Machine-learning estimates, not calculations

LaPd₃(111)/hexagonal NbN(101̄2)
functional: ML-r²SCAN+rVV10
work of separation per unit area: 3.06 J m⁻²

BaO₂(001)/Ga₂AsP(112) [zincblende (110)]
functional: ML-r²SCAN+rVV10
work of separation per unit area: 0.45 J m⁻²